formula	symmetry	functional	C44 [GPa]
monoclinic Ba₅Ce₂O₁₀	Cc, no. 9	ML-r2SCAN	33
hexagonal Al₃CaFe₂Pt₇Sc	P6̄m2, no. 187	ML-r2SCAN	54
monoclinic Ca₅RhSm₂	P2₁/m, no. 11	ML-r2SCAN	12
hexagonal Ca₃In₂Mg₃	P6̄2m, no. 189	ML-r2SCAN	29
Ba3Pd2Al4	C2/m	ML-r2SCAN	19
tetragonal MoSc₃Ti₂	P4mm, no. 99	ML-r2SCAN	37
monoclinic La₄MgO₇	C2/c, no. 15	ML-r2SCAN	52
Sr3(CN2)2	Immm	ML-r2SCAN	23
monoclinic CrCsP₂S₇	C2, no. 5	ML-r2SCAN and HSE06	6
hexagonal CdCuY	P6̄2m, no. 189	ML-r2SCAN	47
tetragonal In₂PdZr₃	P4/mmm, no. 123	ML-r2SCAN	70
triclinic Au₄Ti₃Zn₂	P1̄, no. 2	ML-r2SCAN	54
hexagonal AgCaP	P6₃/mmc, no. 194	ML-r2SCAN	29
monoclinic Al₂La₃Mg₄	C2/m, no. 12	ML-r2SCAN	31
tetragonal In₂LaPt₂	I4/m, no. 87	ML-r2SCAN	28
orthorhombic Ba₃Ca₃Ga₄N₈	Pmm2, no. 25	ML-r2SCAN	42
tetragonal NiPd₂Pt₂	P4mm, no. 99	ML-r2SCAN	98
tetragonal AgAlLa₂	P4/mmm, no. 123	ML-r2SCAN	32
tetragonal AlGaRh₄Ti₂	P4/mmm, no. 123	ML-r2SCAN	102
tetragonal Co₃Nb₂Sc	P4/mmm, no. 123	ML-r2SCAN	75
monoclinic Cr₇Ga₂₁La₁₄Ru₅Si₃	P2/c, no. 13	ML-r2SCAN	52
Cs8Ba4Mg3B9Se18	P-3m1	ML-r2SCAN	10
trigonal Ru₅Sb₂SiZr₃	P3m1, no. 156	ML-r2SCAN+rVV10	91
AgSnGeTe4	Imma	ML-r2SCAN	15
Zr9Re4P	P63/mmc	ML-r2SCAN	53
orthorhombic CaFe₆Sn₆	Immm, no. 71	ML-r2SCAN	46
tetragonal Mg₄Pd₅	I4/mmm, no. 139	ML-r2SCAN	68
monoclinic holmium oxysulfate	C2/c, no. 15	ML-r2SCAN+rVV10	56
SrRh2Zn3	P6/mmm	ML-r2SCAN	46
hexagonal CrO₂Rb	P6₃/mmc, no. 194	ML-r2SCAN+U	50
orthorhombic F₄La₇N₃Si	Cmcm, no. 63	ML-r2SCAN	42
Na3Sc2SbS6	C2/m	ML-r2SCAN and PBEsol+U	32